{"formula": "ScSF", "sg": "No. 129", "xc": "ML-r²SCAN shifted to the HSE06 gap", "static refractive index n(0)": 2.5}
{"formula": "Ac2ZnF8", "sg": "No. 161", "xc": "ML-r²SCAN+U shifted to the HSE06 gap", "static refractive index n(0)": 1.55}
{"formula": "KMgNpZnO6", "sg": "R3", "xc": "ML-r²SCAN shifted to the HSE06 gap + spin-orbit coupling", "static refractive index n(0)": 2.1}
{"formula": "Be2TeS", "sg": "P-4m2", "xc": "ML-r²SCAN shifted to the HSE06 gap", "static refractive index n(0)": 2.5}
{"formula": "SHCl3", "sg": "Pnma", "xc": "ML-r²SCAN+rVV10 shifted to the HSE06 gap", "static refractive index n(0)": 2.0}
{"formula": "Ba2BS6", "sg": "No. 14", "xc": "ML-r²SCAN+rVV10 shifted to the HSE06 gap", "static refractive index n(0)": 2.2}
{"formula": "Zr3Sn2S8", "sg": "No. 12", "xc": "ML-r²SCAN shifted to the HSE06 gap", "static refractive index n(0)": 3.2}
{"formula": "CaTeO4", "sg": "R3m", "xc": "ML-r²SCAN shifted to the HSE06 gap", "static refractive index n(0)": 1.8}
{"formula": "Dy2Te4O11", "sg": "C2/c", "xc": "ML-r²SCAN shifted to the HSE06 gap", "static refractive index n(0)": 2.1}
{"formula": "AcGaWO6", "sg": "No. 163", "xc": "ML-r²SCAN shifted to the HSE06 gap", "static refractive index n(0)": 2.1}
{"formula": "Na2MnGe2O6", "sg": "No. 58", "xc": "ML-r²SCAN+U shifted to the HSE06 gap", "static refractive index n(0)": 1.7}
{"formula": "Gd3Al4Sn3Se3O11", "sg": "C2/m", "xc": "ML-r²SCAN shifted to the HSE06 gap", "static refractive index n(0)": 2.5}
{"formula": "YHf2VO8", "sg": "No. 121", "xc": "ML-r²SCAN shifted to the HSE06 gap", "static refractive index n(0)": 2.1}
{"formula": "RaSr2Ti6Ge2Pb4O21", "sg": "No. 139", "xc": "ML-r²SCAN+U shifted to the HSE06 gap", "static refractive index n(0)": 2.3}
{"formula": "Ba6ThO8", "sg": "No. 225", "xc": "ML-r²SCAN shifted to the HSE06 gap", "static refractive index n(0)": 1.9}
{"formula": "BaBi4Si3O13", "sg": "No. 173", "xc": "ML-r²SCAN shifted to the HSE06 gap + spin-orbit coupling", "static refractive index n(0)": 2.1}
{"formula": "C12H16Ta2S5", "sg": "P3m1", "xc": "ML-r²SCAN+rVV10 shifted to the HSE06 gap", "static refractive index n(0)": 2.1}
{"formula": "Si12H12N2Te2", "sg": "No. 2", "xc": "ML-r²SCAN+rVV10 shifted to the HSE06 gap", "static refractive index n(0)": 2.4}
{"formula": "Mg5Si2O8F2", "sg": "No. 14", "xc": "ML-r²SCAN shifted to the HSE06 gap", "static refractive index n(0)": 1.58}
{"formula": "Ni2ErNbO6", "sg": "No. 225", "xc": "ML-r²SCAN shifted to the HSE06 gap", "static refractive index n(0)": 2.2}
{"formula": "LaCu3S3", "sg": "No. 148", "xc": "ML-r²SCAN shifted to the HSE06 gap", "static refractive index n(0)": 2.8}
{"formula": "CaSb2O4", "sg": "No. 135", "xc": "ML-r²SCAN shifted to the HSE06 gap", "static refractive index n(0)": 2.0}
{"formula": "NbPtIn", "sg": "F-43m", "xc": "ML-r²SCAN shifted to the HSE06 gap", "static refractive index n(0)": 4.7}
{"formula": "Be6SiCl4F12", "sg": "I-43m", "xc": "ML-r²SCAN shifted to the HSE06 gap", "static refractive index n(0)": 1.43}
{"formula": "AgAuO2", "sg": "P63/mmc", "xc": "ML-r²SCAN shifted to the HSE06 gap", "static refractive index n(0)": 2.7}
{"formula": "LiAg15Al16Se8S24", "sg": "No. 1", "xc": "ML-r²SCAN shifted to the HSE06 gap", "static refractive index n(0)": 2.3}
{"formula": "BaAl2Te4", "sg": "No. 97", "xc": "ML-r²SCAN+rVV10 shifted to the HSE06 gap", "static refractive index n(0)": 2.5}
{"formula": "Li2BaPu2O7", "sg": "I4/mmm", "xc": "ML-r²SCAN shifted to the HSE06 gap", "static refractive index n(0)": 2.1}
{"formula": "N8H10", "sg": "No. 14", "xc": "ML-r²SCAN+rVV10 shifted to the HSE06 gap", "static refractive index n(0)": 1.6}
{"formula": "C9H12CuN2O7", "sg": "No. 2", "xc": "ML-r²SCAN+rVV10 shifted to the HSE06 gap", "static refractive index n(0)": 1.7}
{"formula": "CaMgCl4", "sg": "I41/a", "xc": "ML-r²SCAN+rVV10 shifted to the HSE06 gap", "static refractive index n(0)": 1.7}
{"formula": "MnGa2GeSe6", "sg": "No. 5", "xc": "ML-r²SCAN+U shifted to the HSE06 gap", "static refractive index n(0)": 2.7}